ML-HSE gives NiTi2TaN5 [C2/m] a magnetisation μ0M of 0.002 T.
ML-r2SCAN+rVV10 gives Mo3TiSe8 [P-6m2] a magnetisation μ0M of 0.010 T.